Machine-learning estimates for known or invented materials (not calculations)

amorphous Al43Hf41N16 oxide was studied in ML-r2SCAN (remark: a learned potential made the glass), where its static dielectric constant ε0 equals 14.
Within ML-r2SCAN, a-In0.31Sn0.29Al0.25Ge0.15O1.72 (remark: a learned potential made the glass) is found to have a static dielectric constant ε0 of 13.
a-Nb0.25C0.47N0.28 (mass density 3.254 g cm⁻³) was studied in ML-r2SCAN (remark: a learned potential made the glass), where its static dielectric constant ε0 equals 14.
Within ML-r2SCAN, a-Hf0.37Zr0.27Si0.23Y0.13O1.94 (remark: a learned potential made the glass) is found to have a static dielectric constant ε0 of 16.
Within ML-r2SCAN, a-Ga0.65Ti0.35O1.68 (remark: a learned potential made the glass) is found to have a static dielectric constant ε0 of 16.
Within ML-r2SCAN, a-Te0.57La0.4Al0.03O1.78 (remark: a learned potential made the glass) is found to have a static dielectric constant ε0 of 18.
Within ML-r2SCAN, a-Si0.5P0.32Na0.09Ba0.09O1.94 (remark: a learned potential made the glass) is found to have a static dielectric constant ε0 of 5.3.
amorphous niobium zirconium tungsten oxynitride (Zr/(Nb+Zr+W) = 0.11, W/(Nb+Zr+W) = 0.1, N/(N+O) = 0.5) was studied in ML-r2SCAN (remark: a learned potential made the glass), where its static dielectric constant ε0 equals 30.
Within ML-r2SCAN, a-Ta0.69Si0.23Ti0.08O2.34 (remark: a learned potential made the glass) is found to have a static dielectric constant ε0 of 14.
Within ML-r2SCAN, a-Al0.54Mg0.26Si0.13K0.07O1.36 (remark: a learned potential made the glass) is found to have a static dielectric constant ε0 of 8.
amorphous Al26Sn43Te31 was studied in ML-r2SCAN (remark: a learned potential made the glass), where its static dielectric constant ε0 equals 22.
Within ML-r2SCAN, amorphous Al63B17Zr12Si8 oxynitride with 39% N (remark: a learned potential made the glass) is found to have a static dielectric constant ε0 of 10.